Machine-learning estimates, not calculations

ML-HSE06 predicts that one O atom in an interstitial position immediately neighbouring the Sc-on-Zr substitution in monoclinic ZrO2 has a charge-neutral pair binding energy of 0.9 eV.
ML-HSE06 predicts that a nearest-neighbor pair of an O atom at an interstitial site and interstitial F in wurtzite GaN (P63mc) has a stabilization energy of the pair in F_i(0) + O_i(0) → F_i–O_i(0) of 1.31 eV.
ML-predicted HSE06 gives Ba substituting for Al immediately neighbouring one N atom in place of a host O atom in α-Al2O3 an energy gain upon Ba_Al(+1) + N_O(+2) → Ba_Al–N_O(+3) of 3.03 eV.
ML-HSE06 gives Ti on Si moving with a neighbouring V_Si in charge state 0 in 4H-SiC a migration energy of 5.79 eV.
ML-HSE06 gives the Fe_i defect immediately neighbouring the C-on-O substitution in zircon-type HfSiO4 a complex binding energy, C_O(+1) + Fe_i(+1) → C_O–Fe_i(+2) of 2.28 eV.
surrogate r2SCAN predicts that the 0 state of S_N with a neighbouring V_N in AlN (P63mc) (wurtzite) has a diffusion barrier of 5.17 eV.
estimated HSE06 gives the N_O substitutional defect with the P-on-Ge substitution as its nearest neighbour in rutile GeO2 a defect-pair binding energy for N_O(+5) + P_Ge(+1) → N_O–P_Ge(+6) of -0.65 eV.
ML-predicted HSE06 gives S_O with a neighbouring V_O in the 0 charge state in bixbyite Y2O3 an activation energy for migration of 2.52 eV.